Machine-learning estimates (not simulated directly)

| formula | symmetry | theory | ΔEf [eV atom⁻¹] |
|---|---|---|---|
| Al2Pt9Rh | P4/mmm, No. 123 | ML-r2SCAN | -0.46 |
| Sn6Ni3Ti2Li | P3m1, No. 156 | ML-r2SCAN | -0.30 |
| SrCeO3 | R-3m | ML-r2SCAN | -3.44 |
| PtCuNaO4 | Imma, No. 74 | ML-r2SCAN+rVV10 | -0.97 |
| AgCrZr2 | P4/nmm, No. 129 | ML-r2SCAN | 0.01 |
| ZnMgSi2Sb4 | I-4, No. 82 | ML-r2SCAN | -0.05 |
| KCd(CO3)F | P-6c2 | ML-r2SCAN | -1.92 |
| Zn2HfGe | Cm, No. 8 | ML-r2SCAN | -0.29 |